Estimates from a network trained on simulations for materials that may not exist (not first-principles results).

a-Nb0.8Y0.2O2.3/Si
functional: ML-r²SCAN with hybrid band edges, after melting in r²SCAN
remark: this method failed a lab check
electron barrier: 0.33 eV

amorphous BaO on GaN
functional: ML-r²SCAN with hybrid band edges
remark: a learned potential made the glass; this method failed a lab check
electron barrier: 0.70 eV

a-Al0.8Tm0.2O1.5/GaN
functional: ML-r²SCAN with hybrid band edges
remark: a learned potential made the glass; this method failed a lab check; 4f levels left out
electron barrier: 2.33 eV

a-La0.9Ho0.1O1.5/Si
functional: ML-r²SCAN with hybrid band edges
remark: a learned potential made the glass; this method failed a lab check; 4f levels left out
electron barrier: 1.75 eV

a-LaO1.29N0.14/AlGaAs2
functional: ML-r²SCAN with hybrid band edges
remark: a learned potential made the glass; this method failed a lab check
electron barrier: 0.95 eV

a-AlGaO3/Si
functional: ML-r²SCAN with hybrid band edges
remark: a learned potential made the glass; this method failed a lab check
electron barrier: 0.25 eV

amorphous Ga0.9Zn0.1O1.45 on Ge
functional: ML-r²SCAN with hybrid band edges
remark: a learned potential made the glass; this method failed a lab check
electron barrier: 0.30 eV

a-Al2Zn2O5/4H-SiC
functional: ML-r²SCAN with hybrid band edges
remark: a learned potential made the glass; this method failed a lab check
electron barrier: -0.48 eV